ML-r²SCAN predicts that dilute-limit V incorporation in bcc wolfram has an enthalpy of solution from the pure element of -0.4 eV.
ML-HSE06 predicts that Sr2VO4F (space group Pbcm) has a predicted energy gap of 5.5 eV.
ML-r²SCAN gives CsKBa5Ta8O26 (space group Imm2) a predicted energy gap of 2.5 eV.
ML-r2SCAN+rVV10 gives the Tl3GeTe3(01-1) surface (space group P-1) a surface energy σ of 0.3 J/m².
ML-r2SCAN+rVV10 predicts that aluminium monosulfide (space group I4/mcm) has a ΔH_f of -0.9 eV atom⁻¹.
ML-r2SCAN+rVV10 on a learned potential's paths predicts that V_Ag migration in AgZnGaSe3 (space group Cm) (ion charge: 1, path: the easiest) has a diffusion energy barrier of 0.6 eV.
ML-r2SCAN+rVV10 gives the cubic lithium selenide (110)/tetragonal copper indium diselenide (110) interface (remark: this method failed a lab check) a W_sep of 1.0 J/m².
ML-DD-RSH-CAM gives Si on P's site in MgP2 (space group P43212) (remark: further charges may be stable) a (0/+1) thermodynamic transition level above the valence band edge of 0.6 eV.
ML-HSE06 + spin-orbit coupling predicts that In0.5625Ga0.4375As/In0.1875Al0.3125Ga0.5As0.8125P0.1875 (substrate: InP(001)) (remark: this method failed a lab check) has a CBM of In0.1875Al0.3125Ga0.5As0.8125P0.1875 relative to In0.5625Ga0.4375As of 0.6 eV.
ML-HSE06 gives Ca2AlNbO6 (space group Fm-3m) an optical permittivity ε_opt of 4.0.
ML-r2SCAN+rVV10 with HSE06 band edges gives F-43m CdS(110) on F-43m GaN(110) a VBM of CdS relative to GaN of 0.1 eV.
ML-r2SCAN+rVV10 predicts that C13H17NO3 (space group P-1) has an effective mass of electrons of 7 m_e.
ML-r²SCAN predicts that amorphous SiO2/HfO2 with an oxide layer of 75% Th and 25% Ba (remark: a learned potential made the glass; this method failed a lab check; the HfO2 is largely crystalline) has a ΔVt of -0.71 V.
ML-r²SCAN predicts that the (100) surface of MgBe2ZnP4O14 (space group P1) has an ionisation energy of 8.0 eV.
ML-r²SCAN gives the (110) surface of Ba2YTaO6 (space group Fm-3m) (from the bulk band edges) an ionisation energy of 5.9 eV.
ML-r2SCAN+rVV10 gives amorphous Bi71W19B10 oxide (remark: a learned potential made the glass) a modulus of elasticity of 43 GPa.